| compound | space group | case | method | remark | result |
|---|---|---|---|---|---|
| beta-antimony(III) oxide | - | As-for-Sb substitution, defect formation energy minimized over growth conditions | ML-r2SCAN with HSE06 band edges | further charges may be stable | formation energy with the Fermi level at midgap 0.39 eV |
| tetragonal KSmMo2O8 (potassium samarium molybdenum oxide) | I-4 | N-for-O substitution, defect formation energy minimized over growth conditions | ML-r2SCAN with HSE06 band edges | further charges may be stable | formation energy with the Fermi level at midgap 2.80 eV |
| RbPHS3 | C2/m | Ba on Rb's site | an ML model of the study of a defect (r2SCAN+rVV10, against HSE06's band edges) | further charges may be stable | defect formation energy (DFE) with EF at the center of the band gap, under defect-favoring growth conditions 0.77 eV |
| tetragonal BVO (BiVO4) | I41/amd | Ge-for-vanadium substitution, defect formation energy minimized over growth conditions | ML-r2SCAN with HSE06 band edges | further charges may be stable | formation energy with the Fermi level at midgap 0.30 eV |
| ZnSc2S4 | Fd-3m | F on S's site, in the growth that favours it most | ML-r2SCAN with HSE06 band edges | further charges may be stable | formation energy with the Fermi level at midgap -0.19 eV |
| BaSn(PO4)2 | C2/m | N on O's site, in the growth that favours it most | ML-r2SCAN with HSE06 band edges | further charges may be stable | formation energy with the Fermi level at midgap 2.49 eV |
| CdZnSe2 | Pmn21 | Nd on Cd's site, in the growth that favours it most | ML-r2SCAN+rVV10 with HSE06 band edges | further charges may be stable | formation energy with the Fermi level at midgap 0.88 eV |
| BaSc2Si3O10 | P21/m | interstitial H, in the growth that favours it most | ML-r2SCAN with HSE06 band edges | further charges may be stable | formation energy with the Fermi level at midgap 1.34 eV |
| orthorhombic Cs2TbF5 (cesium terbium fluoride) | Cmcm | Ca-for-Cs substitution | an ML model of the study of a defect (r2SCAN, against HSE06's band edges, with one trapped carrier's self-interaction removed) | further charges may be stable | defect formation energy (DFE) with EF at the center of the band gap, under defect-favoring growth conditions -1.47 eV |
| orthorhombic InP3Si | Pnma | C-for-P substitution, defect formation energy minimized over growth conditions | ML-r2SCAN with HSE06 band edges | further charges may be stable | formation energy with the Fermi level at midgap 1.88 eV |
| monoclinic aluminium titanate (Al2TiO5) | Cc | H interstitial defect | an ML model of the study of a defect (r2SCAN, against HSE06's band edges) | further charges may be stable | defect formation energy (DFE) with EF at the center of the band gap, under defect-favoring growth conditions 0.25 eV |
| cubic Mg6TiO8 (magnesium titanium oxide) | Fm-3m | Ag-for-Mg substitution, defect formation energy minimized over growth conditions | ML-r2SCAN with HSE06 band edges | further charges may be stable | formation energy with the Fermi level at midgap 1.86 eV |
| orthorhombic NSTa | Pnma | O-for-N substitution | an ML model of the study of a defect (r2SCAN, against HSE06's band edges) | further charges may be stable | defect formation energy (DFE) with EF at the center of the band gap, under defect-favoring growth conditions -0.63 eV |
| La7Nb3O18 | P1 | interstitial La, in the growth that favours it most | ML-r2SCAN with HSE06 band edges | further charges may be stable | formation energy with the Fermi level at midgap 0.29 eV |
| orthorhombic NaLi2AlS3 (sodium lithium aluminum sulfide) | Pnma | N-for-S substitution | an ML model of the study of a defect (r2SCAN, against HSE06's band edges) | further charges may be stable | defect formation energy (DFE) with EF at the center of the band gap, under defect-favoring growth conditions 1.63 eV |
| tetragonal Mg3Be9Zn4Se16 (magnesium beryllium zinc selenide) | P-4m2 | Se vacancy, defect formation energy minimized over growth conditions | ML-r2SCAN+rVV10 with HSE06 band edges | further charges may be stable | formation energy with the Fermi level at midgap 2.32 eV |